Surrogate-model predictions for materials that may not exist (not simulated directly).

formula; space group; theory; remark; result
MnV4Co3Se16; P-3m1, no. 164; ML-r2SCAN+rVV10; -; shear elastic modulus 21.1 GPa
Zn6Sn4Te15; C2/c; ML-r2SCAN+rVV10; without LO-TO splitting; maximum zone-center phonon frequency (no LO-TO splitting) 206 cm-1